Machine-learning estimates, not calculations

Q: What does surrogate r2SCAN+rVV10 give for the dinickel germanide (100) [Pnma]/Zr$_5$Te$_4$(100) [I4/m] interface?
A: The work of separation W$_{sep}$ is 1.16 J/m².

Task: estimate the surrogate r2SCAN+rVV10 result for P4/mmm BaNb4O6(001) on Pnnm PtGe2(110).
Answer: work of separation W$_{sep}$ 1 J/m²

Task: estimate the surrogate r2SCAN+rVV10 result for the CaMg$_2$As$_2$(10$\bar{1}$1) [P$\bar{3}$m1]/Sr$_2$In$_2$O$_5$(100) [Ima2] interface.
Answer: work of separation W$_{sep}$ 1.82 J/m²

Q: What does surrogate r2SCAN+rVV10 give for the Cu$_3$Al(100) [Pmmn]/titanium(10$\bar{1}$0) [P6$_3$/mmc] interface?
A: The work of separation W$_{sep}$ is 3.72 J/m².

Q: What does surrogate r2SCAN+rVV10 give for the NdGa$_2$(10$\bar{1}$1) [P6/mmm]/antimony(0001) [R$\bar{3}$m] interface?
A: The work of separation W$_{sep}$ is 0.99 J/m².

Q: What does surrogate r2SCAN+rVV10 give for the molybdenum dioxide (10$\bar{1}$) [P2$_1$/c]/antimony(0001) [R$\bar{3}$m] interface?
A: The work of separation W$_{sep}$ is 0.32 J/m².

Task: estimate the surrogate r2SCAN+rVV10 result for Os(0001) on Ta2O5(111) (B-type pentoxide structure) (remark: this method failed a lab check: a work of adhesion's change between two substrates).
Answer: work of separation W$_{sep}$ 1.53 J/m²

Q: What does surrogate r2SCAN+rVV10 give for the Na$_2$PtO$_2$(011) [Immm]/vanadium pentoxide (001) [P2$_1$/m] interface?
A: The work of separation W$_{sep}$ is 0.97 J/m².

Q: What does surrogate r2SCAN+rVV10 give for the Ru$_2$Si(001) [Pnma]/Hf$_3$Si$_2$(111) [P4/mbm] interface?
A: The work of separation W$_{sep}$ is 4.37 J/m².

Task: estimate the surrogate r2SCAN+rVV10 result for P-6m2 MoP(10-10) on Pnna BiTaO4(110) (remark: this method failed a lab check: work of separation).
Answer: work of separation W$_{sep}$ 1.21 J/m²

Q: What does surrogate r2SCAN+rVV10 give for Pm-3m ScPt(110) on P63/m PrBr3(10-10) (remark: this method failed a lab check: work of separation)?
A: The work of separation W$_{sep}$ is 0.62 J/m².

Q: What does surrogate r2SCAN+rVV10 give for vanadium monoboride (101) covered by AgMg(110) (remark: this method has passed no lab check, and failed one on pairs that react)?
A: The work of separation W$_{sep}$ is 2.46 J/m².

Q: What does surrogate r2SCAN+rVV10 give for the indium niobate (110) [P2/c]/cadmium sulfide (110) [F$\bar{4}$3m] interface?
A: The work of separation W$_{sep}$ is 0.56 J/m².

Task: estimate the surrogate r2SCAN+rVV10 result for Pm-3m Ti3AlC(100) on Fm-3m YSe(100).
Answer: work of separation W$_{sep}$ 2.26 J/m²

Task: estimate the surrogate r2SCAN+rVV10 result for I-42d CuGaS2(110) on Fm-3m PbF2(110).
Answer: work of separation W$_{sep}$ 0.51 J/m²

Task: estimate the surrogate r2SCAN+rVV10 result for P63/mmc WB2(0001) on Pnma IrSi(101).
Answer: work of separation W$_{sep}$ 4.85 J/m²

Task: estimate the surrogate r2SCAN+rVV10 result for the Nb$_4$N$_5$(100) [I4/m]/calcium magnesium nitride (0001) [P$\bar{3}$m1] interface (remark: this method failed a lab check: work of separation).
Answer: work of separation W$_{sep}$ 1.39 J/m²

Task: estimate the surrogate r2SCAN+rVV10 result for vanadium nitride (110) covered by barium(110) (remark: this method has passed no lab check, and failed one on pairs that react).
Answer: work of separation W$_{sep}$ 2.27 J/m²

Task: estimate the surrogate r2SCAN+rVV10 result for the LaRu$_2$(111) [Fd$\bar{3}$m]/calcium stannate (01$\bar{1}$2) [R$\bar{3}$] interface (remark: this method failed a lab check: work of separation).
Answer: work of separation W$_{sep}$ 1.92 J/m²

Q: What does surrogate r2SCAN+rVV10 give for the RbLuSe$_2$(0001) [R$\bar{3}$m]/cesium hexachloroplatinate (111) [Fm$\bar{3}$m] interface?
A: The work of separation W$_{sep}$ is 0.38 J/m².

Q: What does surrogate r2SCAN+rVV10 give for TiSi-terminated pentatitanium trisilicide (0001) covered by chromium(110) (remark: this method has passed no lab check, and failed one on pairs that react)?
A: The work of separation W$_{sep}$ is 3.66 J/m².

Task: estimate the surrogate r2SCAN+rVV10 result for the magnesium diboride (0001) [P6/mmm]/iron diarsenide (001) [Pnnm] interface (remark: this method failed a lab check: work of separation).
Answer: work of separation W$_{sep}$ 3.27 J/m²

Q: What does surrogate r2SCAN+rVV10 give for I41md NbP(101) on Fm-3m CeO2(111) (remark: this method failed a lab check: work of separation)?
A: The work of separation W$_{sep}$ is 1.88 J/m².

Q: What does surrogate r2SCAN+rVV10 give for the tantalum disulfide (0001) [P6$_3$/mmc]/YCuS$_2$(001) [Pnma] interface (remark: this method failed a lab check: work of separation)?
A: The work of separation W$_{sep}$ is 0.33 J/m².